Every entry in this file is a machine-learned estimate of what the listed functional would return, not a calculated or measured result. Some random noise has been added.

Q: What is the estimated HSE06 trap binding energy (last interstitial only, all species neutral, positive if trapped) for an interstitial chlorine atom attached to a vacancy with two Al on neighbouring lattice sites in diamond-cubic Ge (Fd-3m)? A: 3.8 eV.
Method: estimated HSE06; property: stepwise interstitial binding energy; structure: one ruthenium atom in an interstitial position attached to a vacancy decorated with one Bi on adjacent substitutional sites in diamond-cubic Ge (Fd-3m) (remark: all defects neutral); value: 2.9 eV.
The table lists the estimated HSE06 complex binding energy (neutral pair from neutral constituents, positive means attraction) for substitutional Ru on the Ge site paired with substitutional Y on the Si site (RuGe–YSi) in zincblende SiGe (F-43m, no. 216, an ordered alloy) as about 1.9 eV.
Question: For a single silver interstitial trapped by the C4V cluster in diamond-cubic Ge (Fd-3m), what is the neutral-interstitial binding energy in estimated HSE06? Answer: about 3.67 eV.
Turning to the defect in Ge made by adding interstitial palladium to the Se3V complex, the estimated HSE06 neutral-interstitial binding energy amounts to 1.8 eV.
With the estimated HSE06 functional, the total binding energy (neutral cluster relative to all its separate neutral parts, positive if bound) for a vacant site bordered by one S and two Al in substitutional positions in Si works out to 5.0 eV.
The predicted interstitial binding energy (relative to the existing neutral cluster and a distant neutral interstitial, positive if bound) for an extra sodium atom between lattice sites trapped by a complex of one vacancy and four S on adjoining lattice sites in silicon-I, using estimated HSE06, is 2.33 eV.
Estimated HSE06 | a pair made of Al at an interstitial site and substitutional La (Al_i–La_Ge) in diamond-cubic germanium | complex binding energy (neutral pair from neutral constituents, positive if bound) | 2.3 eV
The predicted association energy for neutral defects (energy cost of separating the pair) for the O$_{Ge}$–La$_{Ge}$ complex in zinc blende Si$_{0.5}$Ge$_{0.5}$ (atomically ordered alloy), using estimated HSE06, is 3.7 eV.
In this work, the incremental binding energy (separate cluster and interstitial minus the combined complex, all neutral) for hydrogen at an interstitial site trapped by the vacancy-centred Zn3V cluster in diamond-cubic Ge (Fd-3m) at the estimated HSE06 level is 2.1 eV.
The table lists the estimated HSE06 binding energy Eb (> 0 is attractive) for neutral defects for the Pt(Ge)–Niᵢ center in zinc-blende Si₀.₅Ge₀.₅ (alloy in an ordered configuration) as 1.5 eV.
Note that the estimated HSE06 E_bind (neutral defects, positive = bound) for the Fe_i–Se_Si center in zinc-blende SiGe (compositionally ordered alloy) is 0.9 eV.
Applied to a Ta–Pd defect pair (Ta_i–Pd_i) in zinc-blende SiGe (ordered alloy structure), estimated HSE06 gives the binding energy E_b for neutral pair from neutral constituents (isolated defects minus complex) as about 1.0 eV.
Our estimated HSE06 estimate of the total vacancy-dopant binding energy for a vacancy whose nearest neighbours include two In and two Si in diamond-cubic Ge (Fd-3m) (remark: all defects neutral) is 2.1 eV.
